Q: What does ML-r²SCAN+rVV10 with HSE06 band edges give for Te_Ca in MgCaTe₂ in P3m1, #156 (growth conditions giving the lowest defect formation energy) (remark: further charges may be stable)?
A: The charge-state +1 formation energy (EF at the VB maximum) is 1.09 eV.